According to ML-r²SCAN, Na2TiO3 in C2/c, No. 15 has a universal anisotropy index (5G_V/G_R + K_V/K_R − 6) of 1.3. At the ML-r²SCAN level, Ni2Cd2Ga in Immm, No. 71 shows a universal anisotropy index (5G_V/G_R + K_V/K_R − 6) of 0.8. At the ML-r²SCAN level, CaMgV4Cu4O16 in C2, No. 5 shows a universal anisotropy index (5G_V/G_R + K_V/K_R − 6) of 0.5. According to ML-r²SCAN, V5Mn4Sn in P4/mmm, No. 123 has a universal anisotropy index (5G_V/G_R + K_V/K_R − 6) of 0.21.